Task: estimate the ML-r2SCAN result for Pd2Th2Sb (space group R-3c).
Answer: bulk modulus 106 GPa

Q: What does ML-r2SCAN give for LaRu2 on AlGaN2 (000-1)?
A: The interface energy is 0.3 J/m2.

Task: estimate the ML-r2SCAN result for MnK3H5 (space group I4/mcm).
Answer: hole effective mass m_h* 4 m₀

Q: What does ML-HSE06 give for FeSi2 (0001) (space group P6_222) (from the bulk band edges)?
A: The ionization potential (IP) is 4.5 eV.